NiPt7Cu4 (space group P-3m1) was studied in ML-r²SCAN, where its ρλ equals 8 ×10⁻¹⁶ Ω m². Zr<sub>6</sub>Os<sub>5</sub>Rh (space group Immm) was studied in ML-r²SCAN, where its ρλ equals 17 ×10⁻¹⁶ Ω m². Within ML-r²SCAN, Sc3Al (space group Cmcm) is found to have a ρλ of 25 ×10⁻¹⁶ Ω m². Nb4GaSnSb2 (space group P-6m2) was studied in ML-r²SCAN, where its ρλ equals 24 ×10⁻¹⁶ Ω m².